Machine-learning estimates, not calculations

When BaNbO3(110) on top of ThOS(001) is calculated with ML-estimated r2SCAN+rVV10 (remark: this method failed a lab check: work of separation), the ideal work of separation (W_sep) is 1.18 J/m². When Mo(100) on top of MgI2(0001) is calculated with ML-estimated r2SCAN+rVV10 (remark: this method failed a lab check: work of separation), the ideal work of separation (W_sep) is 0.51 J/m². When WB2(0001) on top of RuAl2(001) is calculated with ML-estimated r2SCAN+rVV10 (remark: this method failed a lab check: work of separation), the ideal work of separation (W_sep) is 4.58 J/m². We ran ML-estimated r2SCAN+rVV10 on Cmcm YGe(001) on Pm-3m PrMg(110) and found that its ideal work of separation (W_sep) is 1.6 J/m². We ran ML-estimated r2SCAN+rVV10 on Pt2Ge(10-10) on top of HfSiS(001) and found that its ideal work of separation (W_sep) is 1.21 J/m². We ran ML-estimated r2SCAN+rVV10 on PdCu3(110) on top of Nb3Te4(10-10) and found that its ideal work of separation (W_sep) is 2.07 J/m². We ran ML-estimated r2SCAN+rVV10 on Fm-3m Co2MnSn(100) on Fm-3m NiO(100) (remark: this method failed a lab check: work of separation) and found that its ideal work of separation (W_sep) is 2.63 J/m². We ran ML-estimated r2SCAN+rVV10 on P-3m1 ZrS2(0001) on Cmc21 Rb2S3(110) and found that its ideal work of separation (W_sep) is 0.32 J/m². When Fd-3m LaNi2(100) on Pmmn Cu3Al(001) is calculated with ML-estimated r2SCAN+rVV10, the ideal work of separation (W_sep) is 2.87 J/m². We ran ML-estimated r2SCAN+rVV10 on YVO4(110) covered by Ir(001) (remark: this method failed a lab check: a work of adhesion's change between two substrates) and found that its separation work is 1.31 J/m². We ran ML-estimated r2SCAN+rVV10 on Re(10-10) on top of Ir3Si4(100) and found that its ideal work of separation (W_sep) is 4.12 J/m². We ran ML-estimated r2SCAN+rVV10 on Ti3InN(110) on top of TiN(100) and found that its ideal work of separation (W_sep) is 3.58 J/m². When CaCd2Sb2(0001) on top of LaOF(100) is calculated with ML-estimated r2SCAN+rVV10, the ideal work of separation (W_sep) is 0.83 J/m². When TaAs2(20-1) on top of NiSi2(111) is calculated with ML-estimated r2SCAN+rVV10, the ideal work of separation (W_sep) is 1.71 J/m². We ran ML-estimated r2SCAN+rVV10 on VSi2(0001) covered by Ni(111) (remark: this method has passed no lab check, and failed one on pairs that react) and found that its separation work is 4.71 J/m². When Gd2BiO2(001) on top of SrMg(100) is calculated with ML-estimated r2SCAN+rVV10, the ideal work of separation (W_sep) is 2.05 J/m². We ran ML-estimated r2SCAN+rVV10 on R-3m NaInS2(10-11) on P63/mmc WSe2(0001) and found that its ideal work of separation (W_sep) is 0.28 J/m². We ran ML-estimated r2SCAN+rVV10 on YAlO3(001) covered by TiN(001) (remark: this method failed a lab check: a work of adhesion's change between two substrates) and found that its separation work is 1.49 J/m². We ran ML-estimated r2SCAN+rVV10 on Pna21 CdP2(110) on F-43m ZnS(110) and found that its ideal work of separation (W_sep) is 0.55 J/m². When CrSb(10-10) on top of Na2O(111) is calculated with ML-estimated r2SCAN+rVV10 (remark: this method failed a lab check: work of separation), the ideal work of separation (W_sep) is 0.43 J/m². When LaPb3(100) on top of TbN(100) is calculated with ML-estimated r2SCAN+rVV10 (remark: this method failed a lab check: work of separation), the ideal work of separation (W_sep) is 1.42 J/m². When BiF3(100) on top of SnTe(100) is calculated with ML-estimated r2SCAN+rVV10, the ideal work of separation (W_sep) is 0.42 J/m². We ran ML-estimated r2SCAN+rVV10 on SiC(111)A [F-43m] on top of cubic CdS(110) and found that its ideal work of separation (W_sep) is 1.73 J/m². We ran ML-estimated r2SCAN+rVV10 on Pd(111) on top of monoclinic MoO2(100) and found that its ideal work of separation (W_sep) is 2.06 J/m².